Estimated by a model fitted to DFT

AlN, Lu in interstitial configuration with charge +3, wurtzite; ML-r2SCAN; kinetic barrier to long-range diffusion 1.55 eV